Surrogate-model predictions

Calculations on In(001) (I4/mmm) deposited on GaSe(0001) (P-6m2) with estimated r2SCAN+rVV10 (remark: this method failed a lab check: work of separation) yield an ideal work of separation (W_sep) of 0.34 J/m².
With estimated r2SCAN+rVV10, we obtain for Ba2TiO4(001) (P21/c) deposited on Mg3Nb6O11(10-10) (P-3m1) an ideal work of separation (W_sep) of 1.68 J/m².
With estimated r2SCAN+rVV10, we obtain for Rb2HgO2(110) (I4/mmm) deposited on Ba2ZnN2(001) (I4/mmm) an ideal work of separation (W_sep) of 0.7 J/m².
Calculations on TiSi2(111) (Fddd) deposited on Ru(10-11) (P63/mmc) with estimated r2SCAN+rVV10 yield an ideal work of separation (W_sep) of 4.77 J/m².